Machine-learning estimates, not calculations

Calculations on Fm-3m TbAs(100) on P42/mnm RuO2(100) with ML-r²SCAN+rVV10 yield a work of separation of 2.1 J/m². Calculations on the NaCl-type HgPo(110)/monoclinic LaTaO4(100) interface with ML-r²SCAN+rVV10 (remark: this method failed a lab check: work of separation) yield a work of separation of 0.4 J/m². Calculations on the trigonal Ti2O(0001)/polar orthorhombic ZrO2(110) interface with ML-r²SCAN+rVV10 (remark: this method failed a lab check: work of separation) yield a work of separation of 3.1 J/m². Calculations on Fm-3m Ag(100) on P4/mmm NbIr(101) with ML-r²SCAN+rVV10 yield a work of separation of 2.7 J/m². With ML-r²SCAN+rVV10, we obtain for the rhombohedral Ni3Se2(10-11)/orthorhombic BaCu2S2(100) interface (remark: this method failed a lab check: work of separation) a work of separation of 0.9 J/m². Calculations on LiYF4(101) with a Ca(111) overlayer with ML-r²SCAN+rVV10 (remark: this method failed a lab check: a work of adhesion's change between two substrates) yield a work of separation of 0.6 J/m². Calculations on Pm-3m AuZn(110) on P21/m MoTe2(001) with ML-r²SCAN+rVV10 yield a work of separation of 0.7 J/m². With ML-r²SCAN+rVV10, we obtain for brookite-type TiO2(110) with an Al3Sc(111) overlayer (remark: this method failed a lab check: a work of adhesion's change between two substrates) a work of separation of 1.6 J/m². Calculations on the hexagonal Sc5Ge3(0001)/orthorhombic AgCuS(001) interface with ML-r²SCAN+rVV10 (remark: this method failed a lab check: work of separation) yield a work of separation of 3 J/m². Calculations on P21/m MoTe2(001) on Fm-3m Cs2GeF6(111) with ML-r²SCAN+rVV10 (remark: this method failed a lab check: work of separation) yield a work of separation of 0.2 J/m². Calculations on Pca21 HfO2(210) on P3121 AlPO4(10-10) with ML-r²SCAN+rVV10 yield a work of separation of 1.7 J/m². Calculations on the ζ-Fe2N-type W2C(010)/cubic TbHg(111) interface with ML-r²SCAN+rVV10 yield a work of separation of 3.9 J/m². Calculations on the cubic ZrRu(100)/orthorhombic Rb2PtS2(001) interface with ML-r²SCAN+rVV10 (remark: this method failed a lab check: work of separation) yield a work of separation of 0.7 J/m². With ML-r²SCAN+rVV10, we obtain for the cubic TiIr3(100)/hexagonal close-packed Os(10-10) interface a work of separation of 5.9 J/m². With ML-r²SCAN+rVV10, we obtain for the cubic Cs2SnCl6(100)/cubic C(100) interface a work of separation of 0.2 J/m². Calculations on the tetragonal Bi2OS2(001)/trigonal CaCd2Sb2(0001) interface with ML-r²SCAN+rVV10 yield a work of separation of 0.5 J/m². With ML-r²SCAN+rVV10, we obtain for the hexagonal Dy(10-10)/orthorhombic ScGe(010) interface a work of separation of 2 J/m². Calculations on B-ended TaB2(0001) with a CuPd(110) overlayer with ML-r²SCAN+rVV10 (remark: this method has passed no lab check, and failed one on pairs that react) yield a work of separation of 3.5 J/m². With ML-r²SCAN+rVV10, we obtain for the cubic TiW(111) [bcc (111)]/hexagonal YSF(0001) interface (remark: this method failed a lab check: work of separation) a work of separation of 1.6 J/m². Calculations on the tetragonal GeO2(110)/2H delafossite AgAlO2(10-10) interface with ML-r²SCAN+rVV10 yield a work of separation of 0.5 J/m². With ML-r²SCAN+rVV10, we obtain for Im-3m V(110) on Pa-3 CuS2(100) a work of separation of 5 J/m². Calculations on the cubic GeTe(111)/orthorhombic AlO2H(100) interface with ML-r²SCAN+rVV10 yield a work of separation of 0.3 J/m². Calculations on Fm-3m VN(100) on Fm-3m PbF2(111) with ML-r²SCAN+rVV10 (remark: this method failed a lab check: work of separation) yield a work of separation of 0.8 J/m². With ML-r²SCAN+rVV10, we obtain for the cubic Cs2PtCl6(100)/orthorhombic GeAsSe(001) interface a work of separation of 0.2 J/m².